Predictions of a model fitted to DFT for real and hypothetical materials (not simulated directly).

At the ML-r2SCAN+rVV10 level, Fm-3m LuS(100) on P-3m1 La2O2S(0001) (remark: this method failed a lab check) shows a work of separation of 1.07 J/m².
At the ML-r2SCAN+rVV10 level, Pm-3n V3Sb (111) grown on R-3m KNdTe2 (0001) (remark: this method failed a lab check) shows a work of separation of 0.65 J/m².
At the ML-r2SCAN+rVV10 level, Pnma TiSi (110) grown on R3c BaB2O4 (11-20) (remark: this method failed a lab check) shows a work of separation of 1.00 J/m².
At the ML-r2SCAN+rVV10 level, I4_1/amd ThSiO4 (110) grown on Fd-3m Si (110) (remark: this method failed a lab check) shows a work of separation of 1.22 J/m².